Machine-learning estimates (not simulated directly).

[ML-r²SCAN] BaMg₆Zn₅Cr₂O₁₈ (space group P-1, triclinic): CBM effective mass = 17 m0